Estimates, from a fitted model

Columns: ML-estimated fundamental band gap [eV]; ML-estimated mean atomic volume [Å³]; ML-estimated enthalpy of formation from the elements [eV per atom]; ML-estimated melting temperature T_m [K]
Pr2Ir1.9Ru0.1O7: 0.07 12.55 -2.27 1824
Ba5Y2MnAs4S19: 2.08 25.9 -1.38 1176
Ba3 In1 La1 Se6: 2.31 30.3 -1.94 1527
Zn0.96V0.04CO3: 4.34 9.46 -1.70 1139
PrH12Ga3: 5.07 13.73 -0.08 397
Cd0.0425Fe0.1275ZrS2: 1.05 22.0 -1.71 1624
Ag9 Al3 P2 S14: 2.63 20.9 -0.55 1101
MgSn0.85In0.15N2: 2.48 12.70 -0.55 1746